ML estimates for real and hypothetical materials:

Within an ML model of a dielectric-dependent hybrid+SOC, the AgNbO₃/MgSnO₃ heterojunction on a (001) BiScO₃ substrate (remark: this method failed a lab check) is found to have a conduction-band offset (MgSnO₃ minus AgNbO₃) of 0.94 eV. Within an ML model of a dielectric-dependent hybrid+SOC, KTaO3/LaScO3 on Sr0.5Pb0.5Hf0.25Ti0.75O3(001) (remark: this method failed a lab check) is found to have a conduction-band offset (LaScO₃ minus KTaO₃) of 2.65 eV. Within an ML model of a dielectric-dependent hybrid+SOC, KTaO3/SrHfO3 on La0.5Y0.5Al0.5Lu0.5O3(001) (remark: this method failed a lab check) is found to have a conduction-band offset (SrHfO₃ minus KTaO₃) of 2.41 eV. Within an ML model of a dielectric-dependent hybrid+SOC, the β-Al₀.₂₅In₀.₂₅Ga₁.₅O₃/β-Al₀.₇₅In₀.₅Ga₀.₇₅O₃ heterojunction on a (−201) β-In₂O₃ substrate (remark: this method failed a lab check) is found to have a conduction-band offset (β-Al₀.₇₅In₀.₅Ga₀.₇₅O₃ minus β-Al₀.₂₅In₀.₂₅Ga₁.₅O₃) of 0.24 eV. the SrSn₀.₂₅Ti₀.₇₅O₃/KTa₀.₅Sb₀.₅O₃ heterojunction on a (001) Ba₀.₅Sr₀.₅TiO₃ substrate was studied in an ML model of a dielectric-dependent hybrid+SOC (remark: this method failed a lab check), where its conduction-band offset (KTa₀.₅Sb₀.₅O₃ minus SrSn₀.₂₅Ti₀.₇₅O₃) equals 0.89 eV. Within an ML model of a dielectric-dependent hybrid+SOC, K0.5Ag0.5Ta0.5Nb0.5O3/NaSbO3 on LaScO3(001) (remark: this method failed a lab check) is found to have a conduction-band offset (NaSbO₃ minus K₀.₅Ag₀.₅Ta₀.₅Nb₀.₅O₃) of -1.09 eV. Within an ML model of a dielectric-dependent hybrid+SOC, the LaAl₀.₇₅Sc₀.₂₅O₃/PbZr₀.₂₅Ge₀.₇₅O₃ heterojunction on a (001) SrTiO₃ substrate (remark: this method failed a lab check) is found to have a conduction-band offset (PbZr₀.₂₅Ge₀.₇₅O₃ minus LaAl₀.₇₅Sc₀.₂₅O₃) of -2.03 eV. the PbHf₀.₅Ge₀.₅O₃/PbTiO₃ heterojunction on a (001) KTaO₃ substrate was studied in an ML model of a dielectric-dependent hybrid+SOC (remark: this method failed a lab check), where its conduction-band offset (PbTiO₃ minus PbHf₀.₅Ge₀.₅O₃) equals -0.41 eV.